Q: What does ML-r2SCAN give for Ti$_2$Mn$_5$CrN$_7$ [#119]?
A: The estimated electronic band gap is 0.0 eV.

Q: What does ML-r2SCAN+rVV10 give for In$_6$AsTe$_3$Se$_2$ [#65]?
A: The estimated electronic band gap is 0.0 eV.

Task: estimate the ML-r2SCAN+rVV10 result for AgPtSe$_2$ [#147].
Answer: estimated electronic band gap 0.0 eV

Task: estimate the ML-r2SCAN result for SrIn$_2$Ge [#99].
Answer: estimated electronic band gap 0.0 eV

Q: What does ML-r2SCAN+U give for BiZnBeO5 [P21/c]?
A: The estimated electronic band gap is 0.5 eV.

Task: estimate the ML-r2SCAN result for RbSrBiO$_3$ [#198].
Answer: estimated electronic band gap 3.9 eV

Task: estimate the ML-r2SCAN result for Er2Fe2P4Ru4Pt [R3m] (remark: 4f levels left out).
Answer: estimated electronic band gap 0.0 eV

Task: estimate the ML-rev-vdW-DF2 result for Pb$_4$Al$_3$ [#166].
Answer: estimated electronic band gap 0.0 eV

Task: estimate the ML-r2SCAN result for Nb$_8$Si$_{15}$S [#99].
Answer: estimated electronic band gap 0.0 eV

Q: What does ML-r2SCAN give for Ba15Sr9La5Mg3 [Cmmm]?
A: The estimated electronic band gap is 0.0 eV.

Q: What does ML-r2SCAN give for Ca$_3$ScNb$_3$Ir$_3$N$_7$ [#156]?
A: The estimated electronic band gap is 0.0 eV.

Task: estimate the ML-r2SCAN+U result for Co$_4$ClO$_4$F$_3$ [#156].
Answer: estimated electronic band gap 1.3 eV